formula & space group & theory & specific surface energy [J/m2] \\
\hline
MoV3Co2 (010) & Imma & ML-r2SCAN+rVV10 & 3.06 \\